According to ML-r2SCAN with HSE06 band edges, V₃B₂/Si(100), with segregated Al (remark: this method failed a lab check) has an n-type Schottky barrier of 0.48 eV.
According to ML-r2SCAN with HSE06 band edges, Ni3Sb on Si(110) (remark: this method failed a lab check) has an n-type Schottky barrier of 0.52 eV.
According to ML-r2SCAN with HSE06 band edges, MgAg on Si(111), with segregated Ca (remark: this method failed a lab check) has an n-type Schottky barrier of 0.52 eV.
At the ML-r2SCAN with HSE06 band edges level, Y2Au on AlGaN2(0001) (remark: this method failed a lab check) shows an n-type Schottky barrier of 1.16 eV.